## Sr3BiGaO6 (P21/c), at 300 K
ML-r2SCAN results
lattice thermal conductivity in 100 nm grains: 2.07 W/(m K)